Estimates for ideal, clean interfaces

formula & theory & remark & work of separation [J/m²] \\
\hline
P-3m1 Mg3Sb2(10-11) on Pnma BaI2(001) & ML-predicted r2SCAN+rVV10 & - & 0.4 \\
Ir2P (100) (Fm-3m) deposited on Ir (111) (Fm-3m) & ML-predicted r2SCAN+rVV10 & - & 5.15 \\
P213 PdGa(110) on F-43m ZnSe(110) & ML-predicted r2SCAN+rVV10 & this method failed a lab check: work of separation & 0.94 \\
NdZn (100) (Pm-3m) deposited on TbZn (110) (Pm-3m) & ML-predicted r2SCAN+rVV10 & - & 2.36 \\
TaGe2 (0001) (P6222) deposited on K2Te (111) (Fm-3m) & ML-predicted r2SCAN+rVV10 & this method failed a lab check: work of separation & 0.51 \\
Co2MnGa (100) (Fm-3m) deposited on Hf3Si2 (111) (P4/mbm) & ML-predicted r2SCAN+rVV10 & - & 4.27 \\
Fm-3m NbN(100) on P213 CoSi(100) & ML-predicted r2SCAN+rVV10 & - & 2.77 \\
Ni3Sn4 (001) (C2/m) deposited on Pd3Sn (100) (Pm-3m) & ML-predicted r2SCAN+rVV10 & - & 3.6 \\
RuIn3 (101) (P42/mnm) deposited on SrZrO3 (110) (Pm-3m) & ML-predicted r2SCAN+rVV10 & - & 0.98 \\
RbSmS2 (0001) (R-3m) deposited on CdBr2 (0001) (P63mc) [4H polytype] & ML-predicted r2SCAN+rVV10 & - & 0.23 \\
Cu2GeTe3 (010) (Imm2) deposited on CrN (100) (Fm-3m) & ML-predicted r2SCAN+rVV10 & this method failed a lab check: work of separation & 0.77 \\
Cu2ZnGeSe4 (101) (I-42m) deposited on SiO2 (100) (P41212) & ML-predicted r2SCAN+rVV10 & - & 1.61 \\
TiSe (10-10) (P63/mmc) deposited on TiB (001) (Pnma) & ML-predicted r2SCAN+rVV10 & - & 2.65 \\
MoSi2 (001) (I4/mmm) deposited on CuPN2 (101) (I-42d) & ML-predicted r2SCAN+rVV10 & this method failed a lab check: work of separation & 2.77 \\
AuZn (111) (Pm-3m) deposited on ZnAl2O4 (111) (Fd-3m) & ML-predicted r2SCAN+rVV10 & this method failed a lab check: work of separation & 2.67 \\
Sn (101) (I41/amd) deposited on Sc5Si3 (10-10) (P63/mcm) & ML-predicted r2SCAN+rVV10 & - & 2.33 \\
P42/mnm RuO2(100) on P42/mnm MnO2(110) & ML-predicted r2SCAN+rVV10 & this method failed a lab check: work of separation & 1.5 \\
Zn (0001) (P63/mmc) deposited on LaAlO3 (0001) (R-3c) & ML-predicted r2SCAN+rVV10 & this method failed a lab check: work of separation & 0.71 \\
CsPbCl3 (100) (Pm-3m) deposited on LiF (100) (Fm-3m) & ML-predicted r2SCAN+rVV10 & - & 0.22 \\
SrTl (111) (Pm-3m) deposited on GaN (0001)B (P63mc) & ML-predicted r2SCAN+rVV10 & this method failed a lab check: work of separation & 2.62 \\
Fm-3m Co2FeAl(100) on I4/mcm Mo2B(211) & ML-predicted r2SCAN+rVV10 & - & 4.53 \\
Ni3Sn4 (001) (C2/m) deposited on LaCu2 (0001) (P6/mmm) & ML-predicted r2SCAN+rVV10 & - & 2.3 \\
Pm-3m TbZn(111) on I4/mmm NbPd3(101) & ML-predicted r2SCAN+rVV10 & - & 3.84 \\
Pm-3m Sc3InN(100) on P41212 SiO2(001) & ML-predicted r2SCAN+rVV10 & this method failed a lab check: work of separation & 2.49 \\
KCuO2 (110) (Cmcm) deposited on Na2PtO2 (011) (Immm) & ML-predicted r2SCAN+rVV10 & - & 0.96 \\
Pt2B (0001) (P63/mmc) deposited on Cu2ZnSiS4 (110) (Pmn21) & ML-predicted r2SCAN+rVV10 & this method failed a lab check: work of separation & 1.28 \\
Co (0001) (P63/mmc) deposited on Mg (0001) (P63/mmc) & ML-predicted r2SCAN+rVV10 & - & 2.64 \\
Pt2Si (101) (I4/mmm) deposited on CuBr (111)A (F-43m) & ML-predicted r2SCAN+rVV10 & this method failed a lab check: work of separation & 1.29 \\
HoRh (111) (Pm-3m) deposited on Pm (0001) (P63/mmc) & ML-predicted r2SCAN+rVV10 & - & 2.93 \\
interface between Na (110) and orthorhombic perovskite-type LaGaO3 (100) & ML-predicted r2SCAN+rVV10 & this method failed a lab check: a work of adhesion's change between two substrates & 0.92 \\
CaCl2 (010) (Pnnm) deposited on Ba2CaWO6 (101) (I4/m) & ML-predicted r2SCAN+rVV10 & - & 0.68 \\
Pm-3m TbMg(100) on P213 RhSi(100) & ML-predicted r2SCAN+rVV10 & - & 3.17 \\